Estimated by a model fitted to DFT

hexagonal YCu<sub>5</sub>(0001) grown on rock-salt ThGe(100)
functional: surrogate r²SCAN+rVV10
work of separation: 2.35 J/m²

trigonal Sc<sub>2</sub>C(01-11) grown on γ-Ni(100)
functional: surrogate r²SCAN+rVV10
work of separation: 3.59 J/m²

β-Co(100) grown on tetragonal CdZnTe<sub>2</sub>(100) [zincblende (110)]
functional: surrogate r²SCAN+rVV10
remark: this method failed a lab check: work of separation
work of separation: 1.55 J/m²

I-43m Pd16S7(110) on Fm-3m HoTe(100)
functional: surrogate r²SCAN+rVV10
work of separation: 2.2 J/m²